Task: estimate the ML-DFT (PBEsol) result for yttrium indium nitride (Y3InN4) in Pm-3m.
Answer: shear modulus 112 GPa